Predictions of a model fitted to DFT for known or invented materials

ML-DFT (r2SCAN) run on TaMo7 (P-6m2), V_Ta⁰ defect, Ta-rich finished: E_f (unrelaxed) = 4.08 eV
ML-DFT (r2SCAN) run on Ba2In7GaS3O23 (P2/c), V_In⁰ defect, In-rich finished: E_f (unrelaxed) = 9.9 eV